Learned estimates of DFT results

When OsSeS (Pmn21, No. 31) is calculated with ML-r²SCAN+rVV10, the highest longitudinal phonon frequency at gamma is 423 cm-1. When Ho5AgS8 (I-4) is calculated with ML-DFT-r2SCAN, the highest longitudinal phonon frequency at gamma is 327 cm-1.